Surrogate-model predictions

| crystal | theory | remark | work of separation [J/m²] |
|---|---|---|---|
| vanadium (110) (Im-3m)/germanium selenide (100) (Pnma) interface | ML-predicted r2SCAN+rVV10 | this method failed a lab check: work of separation | 2.85 |
| NiMnSb (100) (F-43m)/Ag₂SiS₃ (001) (P2₁/c) interface | ML-predicted r2SCAN+rVV10 | this method failed a lab check: work of separation | 1.52 |